Crystal & Space group & System & Method & Remark & Result \\
\hline
MgO2H2(0001) on a KLaS2(0001) substrate & - & - & ML-r²SCAN+rVV10 & this method failed a lab check & ideal work of separation 0.4 J m-2 \\
ZnMn2(PO4)2 & Cc & - & ML-r²SCAN+U & - & shear modulus μ 34 GPa \\
GaPt & Pbca, #61 & - & ML-r²SCAN & - & resistivity ρ at 300 K 20 μΩ-cm \\
Al4BeMgC4 & Cmc21, #36 & - & ML-r²SCAN & - & static k value 18 \\
Y8Ta3Li & P6/mmm, #191 & - & ML-r²SCAN, quasi-harmonic to first order & - & mean linear thermal expansion coefficient at 300 K from r2SCAN 10 ppm/K \\
La2Nb3PO13 & I41/a & - & ML-r²SCAN & - & conduction-band effective mass 5 m₀ \\
VO5As & Pnma, #62 & - & ML-r²SCAN & - & static k value 11 \\
EuRa2SbO6 & Fm-3m, #225 & Eu diffusion via vacancies, ion charge: 2, path: the easiest & ML-HSE06 on a learned potential's paths & - & activation energy for migration 2.7 eV \\
Ga2ZnLu2O7 & P63mc, #186 & - & ML-r²SCAN & - & electronic dielectric constant 3.9 \\
C6H18Cl3InO3S3 & P-1, #2 & - & ML-r²SCAN & - & electronic dielectric constant 2.6 \\
CrInMgS4 & Imma, #74 & - & ML-r²SCAN & - & high-frequency dielectric constant ε∞ (r2SCAN) 6.4 \\
C16H12F3NO3 & P-1, #2 & - & ML-r²SCAN+rVV10 & - & conduction-band effective mass 9 m₀ \\
largely disordered TaMg on an a-ZrO2 substrate, interfacial oxygen 4.5 nm⁻² & - & - & ML-r²SCAN & a learned potential made the glass; this method failed a lab check & effective work function of the metal on the dielectric 3.5 eV \\
(100) VTi3C4 surface & Pm-3m, #221 & - & ML-r²SCAN & - & vacuum work function 4.2 eV \\
amorphous Fe–Ta–B (51 at.% Fe, 26 at.% Ta and 23 at.% B) & - & - & ML-r²SCAN & a learned potential made the glass; the modulus is about 15% above a fully relaxed glass's & Young's modulus of elasticity 187 GPa \\
Cu2SiS3 & Cmc21, #36 & Sn_{Si} & ML-r²SCAN with HSE06 band edges & further charges may be stable & E(0/−1) - E_VBM 1.5 eV \\
GaBa3N3 & P63/m, #176 & V_{N} & ML-HSE06 & further charges may be stable & E(+1/0) - E_VBM 1.1 eV \\
amorphous Se70Al23Mg7 oxynitride with 33% N & - & - & an ML model of a learned potential & - & dens. 3.7 g cm⁻³ \\
Hf & P63/mmc, #194 & single sulfur impurity atom & ML-r²SCAN & - & impurity solution energy relative to its pure element -0.5 eV \\
Be6Al3Ga3B4Rh2 & P-62m & - & ML-r²SCAN & - & shear modulus μ 91 GPa \\
W2Rh2MoV2O & P1, #1 & - & ML-r²SCAN & - & ħω_p 3.4 eV \\
Nb3O7Br & Pnma & - & ML-r²SCAN & - & conduction-band effective mass 0.9 m₀ \\
IrSbS & P213, #198 & V_{Ir} & ML-r²SCAN with HSE06 band edges & further charges may be stable & E(0/−1) - E_VBM 1.0 eV \\
CaSnF6 & R-3 & (01-12) surface & ML-r²SCAN & - & IP 9.9 eV \\
AlAsP (18.75% P)/Al0.1875Ga0.8125As0.875P0.125, pseudomorphic on Al0.125Ga0.875As(001) & - & - & ML-HSE06+SOC & this method failed a lab check & conduction-band offset (Al0.1875Ga0.8125As0.875P0.125 minus AlAs0.8125P0.1875) 0.2 eV \\
Ir & Fm-3m, #225 & single rhodium impurity atom & ML-r²SCAN & - & impurity solution energy relative to its pure element -0.1 eV \\
Tl3HgLa & I4mm, #107 & - & ML-r²SCAN & - & compression modulus 46 GPa \\
Sc2Te3 & C2/m, #12 & - & ML-r²SCAN & - & isotopically pure average lattice thermal conductivity at 300 K (r2SCAN, BTE) 3.2 W m-1 K-1 \\
TiP/O-terminated diamond(110) metal-semiconductor junction & - & - & ML-r²SCAN with HSE06 band edges & this method failed a lab check & n-type Schottky barrier height 3.2 eV \\
Al0.375Ga0.625As0.4375P0.5625/GaAsP (43.75% P), pseudomorphic on GaAs(110) & - & - & ML-HSE06+SOC & this method failed a lab check & valence-band offset (Al0.375Ga0.625As0.4375P0.5625 minus GaAs0.5625P0.4375) -0.3 eV \\
RuTa on an a-ZrO2 substrate, interfacial oxygen 7 nm⁻² & - & - & ML-r²SCAN & a learned potential made the glass & rigid work of separation 3.0 J m-2 \\
AlPd2Si2 & I4/mmm, #139 & - & ML-r²SCAN & - & predicted E_gap 0.0 eV \\